Estimated by a model fitted to DFT

crystal; case; method; E_bind for neutral pair from neutral constituents (positive means attraction) [eV]
sinoite (disilicon dinitride oxide); nearest-neighbor Ni(Si)–O(N) pair; ML-estimated HSE06; 5.64